| compound | theory | remark | static dielectric constant |
|---|---|---|---|
| non-crystalline (TiO₂)₀.₆₃(ZrO₂)₀.₂₈(MgO)₀.₀₉ | ML-r2SCAN | a learned potential made the glass | 26.9 |